Predictions of a model fitted to DFT for real and hypothetical materials:

We ran ML-r2SCAN on Sn5(BF4)F9 in P21/c and found that its r²SCAN energy gap without spin-orbit interaction is 4.36 eV.
When Te2Rb3CuSb2 in R-3m is calculated with ML-r2SCAN, the r²SCAN energy gap without spin-orbit interaction is 1.32 eV.
We ran ML-r2SCAN on Cs2Th(AsO4)2 in I41/amd and found that its r²SCAN energy gap without spin-orbit interaction is 4.53 eV.
We ran ML-r2SCAN on Ba2SrTe3 in Immm and found that its r²SCAN energy gap without spin-orbit interaction is 2.03 eV.
We ran ML-r2SCAN on Na2TlGa3F12 in R-3m and found that its r²SCAN energy gap without spin-orbit interaction is 5.35 eV.
We ran ML-r2SCAN on K4Mg3Zn3In3Cl19 in Cmcm and found that its r²SCAN energy gap without spin-orbit interaction is 3.82 eV.
We ran ML-r2SCAN on YBiTe3 in P21/m and found that its r²SCAN energy gap without spin-orbit interaction is 1.29 eV.
When SrSi(ClO4)2 in P4/nbm is calculated with ML-r2SCAN, the r²SCAN energy gap without spin-orbit interaction is 5.84 eV.
We ran ML-r2SCAN on SbBr2 in Pbcn and found that its r²SCAN energy gap without spin-orbit interaction is 1.77 eV.
We ran ML-r2SCAN on Mg2Ti3O8 in P63mc and found that its r²SCAN energy gap without spin-orbit interaction is 3.13 eV.
We ran ML-r2SCAN on C3H5CdNO2S in P-1 and found that its r²SCAN energy gap without spin-orbit interaction is 3.82 eV.
When Li2InGaTe4 in I-4 is calculated with ML-r2SCAN, the r²SCAN energy gap without spin-orbit interaction is 1.96 eV.
When B32H36Cl2N4O4Ni in P-1 is calculated with ML-r2SCAN, the r²SCAN energy gap without spin-orbit interaction is 2.16 eV.
When CsRbGe2As2 in P3m1 is calculated with ML-r2SCAN, the r²SCAN energy gap without spin-orbit interaction is 0.63 eV.
We ran ML-r2SCAN on CuSbS in Pnma and found that its r²SCAN energy gap without spin-orbit interaction is 0.17 eV.
We ran ML-r2SCAN on CdAlAsTe in R3m and found that its r²SCAN energy gap without spin-orbit interaction is 1.22 eV.
When Li4PbCu3F12 in Im-3 is calculated with ML-r2SCAN, the r²SCAN energy gap without spin-orbit interaction is 1.99 eV.
We ran ML-r2SCAN on Ag3VO3Se in R3c and found that its r²SCAN energy gap without spin-orbit interaction is 1.53 eV.
When Nd3Ga5SiO14 in P3 is calculated with ML-r2SCAN (remark: 4f levels left out), the r²SCAN energy gap without spin-orbit interaction is 4.45 eV.
We ran ML-r2SCAN on Sc2Pt2BiSb in Pm and found that its r²SCAN energy gap without spin-orbit interaction is 0.36 eV.
We ran ML-r2SCAN on KLiPd3Au2F16 in P-31c and found that its r²SCAN energy gap without spin-orbit interaction is 0.69 eV.
When SrAgAs in I41md is calculated with ML-r2SCAN, the r²SCAN energy gap without spin-orbit interaction is 0.28 eV.
We ran ML-r2SCAN on CsAgBr2 in P4/nmm and found that its r²SCAN energy gap without spin-orbit interaction is 2.57 eV.
When Sb2O2(TiO3) in Cm is calculated with ML-r2SCAN, the r²SCAN energy gap without spin-orbit interaction is 2.40 eV.